Surrogate-model predictions

Q: What does ML-predicted DFT-HSE06 give for rhenium substituting for indium adjacent to tungsten substituting for indium (Re(In)–W(In)) in bixbyite diindium trioxide?
A: The Eb ((Re(In)–W(In))^{4+} from Re(In)^{+} + W(In)^{3+}, positive means attraction) is -0.88 eV.

Task: estimate the ML-estimated DFT-HSE06 result for boron substituting for silicon adjacent to lithium at an interstitial site (B(Si)–Li(i)) in 4H-carborundum.
Answer: Eb (Fermi level in the middle of the gap, positive means attraction) 1.28 eV